ML-r²SCAN gives the (100) surface of Ti5VC3 (space group Cmmm) a work function of 3.99 eV.

ML-r²SCAN gives the (010) facet of Fe2Zr (space group Cmcm, orthorhombic) a work function of 3.72 eV.